Surrogate-model predictions

ML-estimated r2SCAN+rVV10 gives Pbcn V2C(010) on I4/mcm Mo5Si3(110) a work of separation of 5 J/m².

ML-estimated r2SCAN+rVV10 predicts that Fm-3m Xe(111) on I-42m Cu2HgSiTe4(110) has a work of separation of 0.2 J/m².